Calculated results with some random noise added

Formula & Space group & System & Functional & Remark & Result \\
\hline
α-Al2O3 & - & nearest-neighbor pair of hafnium on the aluminum site and a calcium atom occupying an aluminum site & approximate HSE06 & - & charge-neutral pair binding energy 6.81 eV \\
TiO2 & P42/mnm & In interstitial, q = +3, rutile & approximate HSE06 & In r2SCAN a form with the displaced host atom further from the guest, or the host further rearranged, lies up to 0.5 eV below the lowest compact form & rate-limiting migration barrier (in all three dimensions) 1.35 eV \\
Hf0.5Zr0.5O2 in hafnia's polar orthorhombic form, with Hf and Zr in alternate (001) planes & - & Al on the Zr site next to a Ta atom occupying a Hf site & approximate HSE06 & the host may rearrange around Al_Zr–Ta_Hf(+2); the host may rearrange around Al_Zr(+1) & pair binding energy at total charge +2 -0.11 eV \\
bixbyite In2O3 & - & C_O-Mo_In pair & approximate HSE06 & the host may rearrange around C_O–Mo_In(+8); C_O–Mo_In(+8) may not be converged; C_O(+5) may not be converged; a level of C_O–Mo_In may be missing & binding energy of the complex formed via C_O(+5) + Mo_In(+3) → C_O–Mo_In(+8) -4.71 eV \\
SiGe & F-43m & -1 state of B_int, ordered zinc-blende & approximate r2SCAN & - & rate-limiting migration barrier (in all three dimensions) 0.47 eV \\
4H-SiC & P63mc & complex of B replacing a Si atom and a Mg_Si substitution & approximate HSE06 & B_Si–Mg_Si can rearrange into a lower defect & fixed-charge binding energy for B_Si(0) + Mg_Si(+1) → B_Si–Mg_Si(+1) 0.48 eV \\
wurtzite GaN & - & extra, interstitial H atom beside Ge at a Ga site & approximate HSE06 & - & binding energy evaluated at the conduction band's bottom 0.89 eV \\
SrTiO3 & I4/mcm & interstitial Ni atom in charge state +2, tetragonal & approximate r2SCAN & At the highest saddle the closed shell isn't the lowest electronic state; If the spin changes on the way, to 2 unpaired electrons, the barrier in r2SCAN could be as low as 1.77 eV; If the spin changes on the way, to 2 unpaired electrons, the barrier in HSE06 could be as low as 1.78 eV & migration barrier (in all three dimensions) 2.7 eV \\
h-BN & P63/mmc & Be on the B sublattice paired with Be at a site normally held by B at nearest-neighbour distance & approximate HSE06 & - & charge-conserving binding energy for Be_B(-1) + Be_B(0) → Be_B–Be_B(-1) 0.37 eV \\
InGaZnO4 & P2/m & complex of Mg in place of one Zn atom and a F atom at an interstitial site, an ordered alloy & approximate HSE06 & Mg_Zn–F_i(+1) can rearrange into a lower defect; Mg_Zn–F_i can rearrange into a lower defect; the host may rearrange around Mg_Zn–F_i(+1) & charge transition level (+1/0) below the conduction band minimum 2.23 eV \\
monoclinic ZrO2 & P21/c & single Zr vacancy paired with the Nb_Zr substitutional defect at nearest-neighbour distance & approximate HSE06 & the host may rearrange around Nb_Zr–v_Zr(+1); the host may rearrange around Nb_Zr–v_Zr(0) & ε(+1/0) − E_V 1.24 eV \\
HfO2 & Pca21 & complex of the O monovacancy and Ti at a site normally held by Hf at nearest-neighbour separation & approximate HSE06 & - & thermodynamic charge transition level (-1/-2) from the valence band 5.12 eV \\